Values estimated by a neural network for real and hypothetical materials:

monoclinic Cs₃KRb₂Sn₃S₉ (No. 12) | ML-r2SCAN+rVV10 | predicted band gap with SOC 2.77 eV
rhombohedral ordered GeTe₀.₂₅S₀.₇₅ (No. 160), evaluated at temperature T = 300 K | ML-r2SCAN+rVV10 | specific-heat-weighted anharmonic phonon linewidth in percent of frequency 3.68